Estimated by a model fitted to DFT

We ran ML-r2SCAN on the Ti interstitial with charge +3 in 3C-SiC and found that its migration enthalpy is 2.71 eV.